Machine-learning estimates, not calculations

| formula | symmetry | system | theory | remark | ε(+1/0) − E_v [eV] |
|---|---|---|---|---|---|
| monoclinic HfO2 | P21/c | interstitial F next to interstitial Na | estimated HSE | shallow levels aren't counted | 1.06 |